Properties predicted by machine learning for known or invented materials:

Task: estimate the ML-r²SCAN result for Ca3Ni4As4 (Immm).
Answer: compression modulus 93 GPa

Task: estimate the ML-r²SCAN result for Mg2CuIr (P4/mmm).
Answer: compression modulus 111 GPa